Learned estimates of DFT results for known or invented materials

[ML-r2SCAN] monoclinic barium silver selenide BaAgSe2 [C2/c, no. 15]: magnetization M = 0.000 μB per atom